# A fitted model's guesses for known or invented materials (not first-principles results)

[ML-r²SCAN] ScAu2In in Fm-3m, neutral In vacancy, In-rich: formation energy E_f = 1.33 eV
[ML-r²SCAN] (20-21)-oriented Nb2 Ni1 V3 surface in P63/mmc: work function φ = 4.02 eV
[ML-r2SCAN+rVV10] amorphous Se0.93Si0.07 (remark: a learned potential made the glass): E = 11.4 GPa
[ML-HSE] Sc2 Se1 Te2 in R-3m, fluorine at the selenium position (F_Se) (remark: further charges may be stable): (0/1-) level relative to the valence band maximum = 0.99 eV